{"formula": "Ra2OF2", "sg": "P-3m1", "case": "(0001) surface plane", "xc": "ML-DFT-r2SCAN", "ionization potential [eV]": 4.52}
{"formula": "Y4SrSb4Te", "sg": "P6_3mc", "xc": "ML-DFT-r2SCAN", "predicted energy gap [eV]": 0.00}
{"formula": "LaScCoCu2Ir", "sg": "P1", "xc": "ML-DFT-PBEsol", "modulus of elasticity in shear [GPa]": 36.2}
{"formula": "CuAl on AlGaAs2(001)", "xc": "ML-r2SCAN with HSE06 band edges", "remark": "this method failed a lab check", "n-type barrier height [eV]": 0.88}